ML-r²SCAN+rVV10 predicts that the orthorhombic K2PtS2 (011)/cubic CoAl2O4 (100) interface has an interfacial dipole of -3.09 eV.

ML-r²SCAN+rVV10 gives ZnCdSe2 (R3m) a highest zone-center longitudinal optical phonon frequency of 235 cm-1.

ML-DFT (r2SCAN) predicts that Ti5NbMn6 (Immm) has a spin polarization P at the Fermi energy of -69 %.

ML-r²SCAN+rVV10 gives Ba4Cu4Sn19 (I-43m) an atomic volume of 28.7 Å^3/atom.

ML-DFT (r2SCAN) predicts that CaTl3InF8 (P2_1/m) has an electron m* (∥ c) of 0.77 m_0.

ML-r²SCAN+rVV10 gives CoBiAsPSe8 (P1) (T = 300 K) a ρc_v of 1.50 MJ/(m³ K).

ML-DFT (r2SCAN) predicts that Ca3InRhO6 (R-3c) (T = 300 K) has a 90% thermal conductivity accumulation frequency of 230 cm-1.

ML-DFT (r2SCAN) gives Mg2GeS4 (I-42m) an average speed of sound of 2.73 km s⁻¹.